# Values estimated by a neural network for materials that may not exist (not first-principles results)

rhombohedral BaSc13GaCo8 in #166 was studied in ML-r²SCAN, where its lowest volume plasmon energy Ep equals 12.4 eV.
MgSi2P3 in Imm2 was studied in ML-r²SCAN, where its lowest volume plasmon energy Ep equals 12.1 eV.
cubic TiNiZn2 in #225 was studied in ML-r²SCAN, where its lowest volume plasmon energy Ep equals 14.6 eV.
orthorhombic Sr4Mg2Sc3Rh2 in #23 was studied in ML-r²SCAN, where its lowest volume plasmon energy Ep equals 9.5 eV.
Within ML-r²SCAN, ZrTiB4 in P6/mmm is found to have a lowest volume plasmon energy Ep of 21.8 eV.
Ge3La3MgTe8 in R-3m was studied in ML-r²SCAN+rVV10, where its lowest volume plasmon energy Ep equals 14.6 eV.
Within ML-r²SCAN, rhombohedral Sc4Ni2RuGa in #166 is found to have a lowest volume plasmon energy Ep of 13.6 eV.
Within ML-r²SCAN, monoclinic VSc2Ta3N6 in #12 is found to have a lowest volume plasmon energy Ep of 16.9 eV.
tetragonal Ti5Rh4Sn in #123 was studied in ML-r²SCAN, where its lowest volume plasmon energy Ep equals 12.3 eV.
tetragonal MnCoAl2 in #139 was studied in ML-r²SCAN, where its lowest volume plasmon energy Ep equals 18.7 eV.
hexagonal Mg3Pd4Sn2 in #189 was studied in ML-r²SCAN, where its lowest volume plasmon energy Ep equals 12.8 eV.
tetragonal BiSn4PTe4 in #87 was studied in ML-r²SCAN, where its lowest volume plasmon energy Ep equals 14.6 eV.